Estimates for ideal, clean interfaces

Crystal; Functional; Remark; Work of separation [J/m²]
orthorhombic TiGe₂(001)/hexagonal ZnO(0001)B junction; surrogate r²SCAN+rVV10; this method failed a lab check: work of separation; 1.87
trigonal Er₂O₂Se(0001)/cubic GaN(111)A junction; surrogate r²SCAN+rVV10; -; 2.23
FeB-type ZrGe(010)/δ-Ni₂Si(100) junction; surrogate r²SCAN+rVV10; -; 3.65
monoclinic CuAl(101̄)/tetragonal PtS(110) junction; surrogate r²SCAN+rVV10; this method failed a lab check: work of separation; 2.79